Neural-network predictions for possibly hypothetical materials (not first-principles results).

We ran ML-r²SCAN+U on MnV(PO4)2F2 (P-1) and found that its logarithmic volume derivative of the magnetic moment is 0.11. We ran ML-r²SCAN on Hf2OsZn (Fm-3m) and found that its logarithmic volume derivative of the magnetic moment is 3.05.